Every entry in this file is a machine-learned estimate of what the listed functional would return, not a calculated or measured result. Some random noise has been added.

ML-estimated r2SCAN | the Sb(0001)-on-Ta-ended ε-Fe2N-type Ta2N(0001) interface carrying an amount of C equivalent to 2/3 ML (remark: not checked against measurements) | relaxed work of separation (cost per unit area of detaching the film, with the impurity on the more favourable face) | 1.5 J/m2
The ML-estimated r2SCAN+rVV10 number for the relaxed work of adhesion of the Au(111)/BaSO4(100) (baryte structure) boundary decorated with 6.9 atoms/nm² of S (remark: this method failed a lab check: a work of adhesion's change between two substrates) is about 0.38 J/m2.
The ML-estimated r2SCAN data give the relaxed film-substrate work of separation for Ta2C(01-11) (anti-CdI2 structure) covered first with 7.7 B atoms per square nanometre and then with Ce(001) (remark: not checked against measurements) as about 3.1 J/m².
For a system consisting of an overlayer of Nb(110) on LiTaO3(10-10) (lithium niobate structure) with an amount of N equivalent to 3/4 ML at the buried interface (remark: not checked against measurements), the ML-estimated r2SCAN impurity-modified work of separation is 1.11 J/m².
Property: separation energy per unit area (after relaxation, impurity kept on the side that minimizes the energy); system: Sb(0001)/ruthenium diboride-type RuB2(110) with 1.12 ML of Cl between film and substrate (remark: not checked against measurements); ML-estimated r2SCAN value: 0.1 J/m2.
With ML-estimated r2SCAN, the separation energy per unit area (after relaxation, impurity kept on the side that minimizes the energy) for CuAu(101) deposited over F impurities at 9.6e14 cm⁻² on TaSi2(11-21) (C40 structure) (remark: not checked against measurements) is 0.1 J/m².
ML-estimated r2SCAN+rVV10 puts the work of adhesion (energy per area to part the interface into relaxed surfaces, leaving the impurity where the energy is lower) for Cu(001) on rock salt-type VN(110) with 0.18 ML of Mg where the two meet (remark: this method has passed no lab check, and failed one on pairs that react) at 2.4 J/m².
System: Sn(100) on SnO(001) (litharge structure) with 7.7 Cl atoms per square nanometre trapped beneath the film (remark: this method failed a lab check: a work of adhesion's change between two substrates); functional: ML-estimated r2SCAN+rVV10; relaxed separation energy per unit area: 0.4 J/m2.
The short answer is that the ML-estimated r2SCAN relaxed work of adhesion for La2O3(0001) (A-type sesquioxide structure) covered first with 3.3e14 O atoms per square centimetre and then with Sb(0001) (remark: not checked against measurements) is about 0.4 J/m2.
The interfacial work of separation (both surfaces relaxed, impurity retained by the one that binds it more strongly) that ML-estimated r2SCAN assigns to the Au(111)/Mo-ended Mo2B(001) (CuAl2 structure) interface with 9.8 atoms/nm² of N (remark: not checked against measurements) is 0.50 J/m².
